Approximate values: calculated results with some random noise added.

Applied to Cr/ZnO(10-10) (remark: this method failed its lab check), approximate r2SCAN with HSE06 band edges gives the p-type Schottky barrier as 3.0 eV.
Applied to tetragonal TiAl(001) on top of triclinic HfZrO4(101) [baddeleyite (-101)] (remark: this method failed a lab check: a barrier's change between two metals on one substrate), approximate r2SCAN+rVV10 with HSE06 band edges gives the p-type Schottky barrier as 4.71 eV.
The predicted p-type Schottky barrier for Pt3Te4/6H-SiC(000-1) (remark: this method failed its lab check), using approximate r2SCAN with HSE06 band edges, is 1.3 eV.
The p-type Schottky barrier that approximate r2SCAN+rVV10 with HSE06 band edges assigns to tetragonal Hf3Te2(001) on top of tetragonal PtS(110) (remark: this method failed a lab check: a barrier's change between two metals on one substrate) is 0.43 eV.
In approximate r2SCAN with HSE06 band edges, the p-type Schottky barrier associated with La5Si3/ZnO(000-1) (remark: this method failed its lab check) is 2.4 eV.
System: HfAl3/Si(001) (remark: this method failed its lab check); functional: approximate r2SCAN with HSE06 band edges; p-type Schottky barrier: about 1.4 eV.
The value we adopt for the approximate r2SCAN with HSE06 band edges p-type Schottky barrier of ZrO2 with a crystalline Ti3ZrC4 overlayer, with 4.5 interfacial O atoms per nm² (remark: a learned potential made the glass; doubtful) is 4.39 eV.
System: HfSiO4 with a crystalline IrW overlayer, with 2 interfacial O atoms per nm² (remark: a learned potential made the glass; doubtful); functional: approximate r2SCAN with HSE06 band edges; p-type Schottky barrier: about 4.17 eV.
Approximate r2SCAN+rVV10 with HSE06 band edges | face-centered cubic Pd(110) on top of α-NdB3O6(10-1) (remark: this method failed a lab check: a barrier's change between two metals on one substrate; 4f levels left out) | p-type Schottky barrier | 3.2 eV
The approximate r2SCAN with HSE06 band edges p-type Schottky barrier for CaGe/β-Ga2O3(001) (remark: this method failed its lab check) is 4.31 eV.
Here the p-type Schottky barrier for LaZn4/ZnO(0001) (remark: this method failed its lab check) is given by approximate r2SCAN with HSE06 band edges as about 3.3 eV.
The approximate r2SCAN with HSE06 band edges data give the p-type Schottky barrier for Ru2Si/3C-SiC(001) (remark: this method failed its lab check) as about 1.4 eV.
Within the approximate r2SCAN+rVV10 with HSE06 band edges approximation, the p-type Schottky barrier for I4/mmm NbPd3(112) on I41/amd SrCu2O2(100) (remark: this method failed a lab check: a barrier's change between two metals on one substrate) takes the value about 2.5 eV.
With the approximate r2SCAN with HSE06 band edges functional, the p-type Schottky barrier for LaSe/β-Ga2O3(100) (remark: this method failed its lab check) works out to 3.35 eV.
The table lists the approximate r2SCAN+rVV10 with HSE06 band edges p-type Schottky barrier for cubic HfRu(110) on top of rhombohedral CaCN2(01-12) (remark: this method failed a lab check: a barrier's change between two metals on one substrate) as about 3.02 eV.
Note on HfO2 with a crystalline Nb3W overlayer, with 7 interfacial O atoms per nm² (remark: a learned potential made the glass; doubtful): p-type Schottky barrier with approximate r2SCAN with HSE06 band edges is about 3.31 eV.
This section concerns Y3Si5 on Si(001), with segregated C (remark: this method failed its lab check), whose p-type Schottky barrier in approximate r2SCAN with HSE06 band edges is 0.49 eV.
